Estimated by a model fitted to DFT

Formula	System	Method	Energy gain upon P_O(-1) + Ta_Hf(+1) → P_O–Ta_Hf(0) [eV]
ferroelectric orthorhombic HfO2	P_O substitutional defect adjacent to substitutional Ta on the Hf site	estimated HSE06	0.8